# Properties predicted by machine learning for materials that may not exist

a-SiO$_{2}$/a-HfO$_{2}$ (oxide layer: 75% Ce + 25% Zr); ML-r²SCAN (remark: a learned potential made the glass; this method failed a lab check; the HfO2 is largely crystalline); shift in threshold voltage -0.440 V
amorphous SiO2/HfO2 with an oxide layer of 75% Y and 25% Ti; ML-r²SCAN (remark: a learned potential made the glass; this method failed a lab check; the HfO2 is largely crystalline); shift in threshold voltage -0.276 V
a-SiO$_{2}$/a-HfO$_{2}$ (oxide layer: 50% Nb + 50% Zr); ML-r²SCAN (remark: a learned potential made the glass; this method failed a lab check; the HfO2 is largely crystalline); shift in threshold voltage -0.114 V
a-SiO$_{2}$/a-HfO$_{2}$ (oxide layer: 75% Lu + 25% La); ML-r²SCAN (remark: a learned potential made the glass; this method failed a lab check; the HfO2 is largely crystalline); shift in threshold voltage -0.348 V
a-SiO$_{2}$/a-HfO$_{2}$ (oxide layer: 75% Rb + 25% Sr); ML-r²SCAN (remark: a learned potential made the glass; this method failed a lab check; the HfO2 is largely crystalline); shift in threshold voltage -2.014 V
a-SiO$_{2}$/a-HfO$_{2}$ (oxide layer: 75% W + 25% U); ML-r²SCAN (remark: a learned potential made the glass; this method failed a lab check; the HfO2 is largely crystalline); shift in threshold voltage -0.231 V
amorphous SiO2/HfO2 with an oxide layer of 50% Po and 50% Cs; ML-r²SCAN (remark: a learned potential made the glass; this method failed a lab check; the HfO2 is largely crystalline); shift in threshold voltage -1.613 V
a-SiO$_{2}$/a-HfO$_{2}$ (oxide layer: 50% Eu + 50% Rb); ML-r²SCAN (remark: a learned potential made the glass; this method failed a lab check; the HfO2 is largely crystalline); shift in threshold voltage -1.302 V
amorphous SiO2/HfO2 with an oxide layer of 75% B and 25% Ga; ML-r²SCAN (remark: a learned potential made the glass; this method failed a lab check; the HfO2 is largely crystalline); shift in threshold voltage -0.067 V
a-SiO$_{2}$/a-HfO$_{2}$ (oxide layer: 75% Rb + 25% Mo); ML-r²SCAN (remark: a learned potential made the glass; this method failed a lab check; the HfO2 is largely crystalline); shift in threshold voltage -1.651 V
a-SiO$_{2}$/a-HfO$_{2}$ (oxide layer: 75% La + 25% Ca); ML-r²SCAN (remark: a learned potential made the glass; this method failed a lab check; the HfO2 is largely crystalline); shift in threshold voltage -0.736 V
a-SiO$_{2}$/a-HfO$_{2}$ (oxide layer: 75% Mg + 25% P); ML-r²SCAN (remark: a learned potential made the glass; this method failed a lab check; the HfO2 is largely crystalline); shift in threshold voltage -0.314 V